ML-DFT-r2SCAN gives Zr3In on InAs(110) a γ_int of -0.4 J m-2.